Machine-learning estimates, not calculations

ML-HSE06 gives Mn substituting Hf and migrating via a Hf vacancy carrying total charge -1 in monoclinic HfO2 a migration barrier of 3 eV.